Surrogate-model predictions for materials that may not exist:

LiCuSi2B12 in R3m, B-site Sb, in the growth that favours it most / ML-r²SCAN with HSE06 band edges (remark: further charges may be stable) / formation energy with Fermi level at valence band top (charge +1) 2.80 eV
Cu2SnWSe2S3 in P-1, W vacancy, in the growth that favours it most / ML-r²SCAN+rVV10 with HSE06 band edges (remark: further charges may be stable) / formation energy with Fermi level at valence band top (charge +1) 2.55 eV
HgCd2SeS2 in Cmc21, S-site N, in the growth that favours it most / ML-r²SCAN+rVV10 with HSE06 band edges (remark: further charges may be stable) / formation energy with Fermi level at valence band top (charge +1) 4.31 eV
ordered Mg0.5Cd0.5SiP2 in I-4, Mg-site Al, in the growth that favours it most / ML-r²SCAN with HSE06 band edges (remark: further charges may be stable) / formation energy with Fermi level at valence band top (charge +1) -1.06 eV
RbZn2(HPaO4)(PaO4) in P-1, O-site Pd, in the growth that favours it most / ML-r²SCAN with HSE06 band edges (remark: further charges may be stable) / formation energy with Fermi level at valence band top (charge +1) 0.88 eV
ordered SrGeAs0.5P1.5 in C2, Sr-site Tb, in the growth that favours it most / ML-r²SCAN with HSE06 band edges (remark: further charges may be stable) / formation energy with Fermi level at valence band top (charge +1) 0.60 eV
BaHfN2 in P4/nmm, N-site C, in the growth that favours it most / ML-r²SCAN with HSE06 band edges (remark: further charges may be stable) / formation energy with Fermi level at valence band top (charge +1) 1.48 eV
Ag2SnTeS2 in Imm2, Te-site F, in the growth that favours it most / ML-r²SCAN+rVV10 with HSE06 band edges (remark: further charges may be stable) / formation energy with Fermi level at valence band top (charge +1) 0.83 eV
Ba4Ga2O7 in P21/c, Mg on Ga's site, in the growth that favours it most / ML-r²SCAN with HSE06 band edges (remark: further charges may be stable) / formation energy with Fermi level at valence band top (charge +1) 0.45 eV
barium magnesium diphosphate in P-1, Mg-on-Ba antisite defect, in the growth that favours it most / ML-r²SCAN with HSE06 band edges (remark: further charges may be stable) / formation energy with Fermi level at valence band top (charge +1) 0.11 eV
niobium trisulphide in P21/c, S-site P, in the growth that favours it most / ML-r²SCAN+rVV10 with HSE06 band edges (remark: further charges may be stable) / formation energy with Fermi level at valence band top (charge +1) 0.67 eV
ordered Mg0.5Zn0.5O in R-3m, Mg-site Al, in the growth that favours it most / ML-r²SCAN with HSE06 band edges (remark: further charges may be stable) / formation energy with Fermi level at valence band top (charge +1) -2.47 eV
Ca5ZnO6 in C2/m, H interstitial, in the growth that favours it most / ML-r²SCAN with HSE06 band edges (remark: further charges may be stable) / formation energy with Fermi level at valence band top (charge +1) -1.72 eV
silicon(IV) sulfide in Ibam, S-site Cl, in the growth that favours it most / ML-r²SCAN+rVV10 with HSE06 band edges (remark: further charges may be stable) / formation energy with Fermi level at valence band top (charge +1) -0.16 eV
ordered GaAs0.5P0.5 in R3m, Ga-site Co, in the growth that favours it most / ML-r²SCAN with HSE06 band edges (remark: further charges may be stable) / formation energy with Fermi level at valence band top (charge +1) 1.90 eV
Zr3SiO8 in I-42m, Si-site Al, in the growth that favours it most / ML-r²SCAN with HSE06 band edges (remark: further charges may be stable) / formation energy with Fermi level at valence band top (charge +1) 1.13 eV
K2PdSe2 in Immm, F on Se's site, in the growth that favours it most / ML-r²SCAN with HSE06 band edges (remark: further charges may be stable) / formation energy with Fermi level at valence band top (charge +1) 1.19 eV
ordered Mg0.75Hg0.25Te in P-43m, Mg-site Na, in the growth that favours it most / ML-r²SCAN+rVV10 with HSE06 band edges (remark: further charges may be stable) / formation energy with Fermi level at valence band top (charge +1) 1.11 eV
actinium(III) iodide in P63/m, Ac-site Dy, in the growth that favours it most / ML-r²SCAN+rVV10 with HSE06 band edges (remark: further charges may be stable) / formation energy with Fermi level at valence band top (charge +1) 0.31 eV
ordered Ga0.25Al0.75P in P-43m, P-on-Al antisite defect, in the growth that favours it most / ML-r²SCAN with HSE06 band edges (remark: further charges may be stable) / formation energy with Fermi level at valence band top (charge +1) 0.48 eV
CdLiP in P-62m, H interstitial, in the growth that favours it most / ML-r²SCAN with HSE06 band edges (remark: further charges may be stable) / formation energy with Fermi level at valence band top (charge +1) 1.02 eV
ordered In0.25Ga0.75P in P-43m, H interstitial, in the growth that favours it most / ML-r²SCAN with HSE06 band edges (remark: further charges may be stable) / formation energy with Fermi level at valence band top (charge +1) 1.00 eV
hafnium nitride iodide in R-3m, I-site Te, in the growth that favours it most / ML-r²SCAN+rVV10 with HSE06 band edges (remark: further charges may be stable) / formation energy with Fermi level at valence band top (charge +1) 1.00 eV
Mg2SnSiP4 in I-4, V on Mg's site, in the growth that favours it most / ML-r²SCAN with HSE06 band edges (remark: further charges may be stable) / formation energy with Fermi level at valence band top (charge +1) 0.40 eV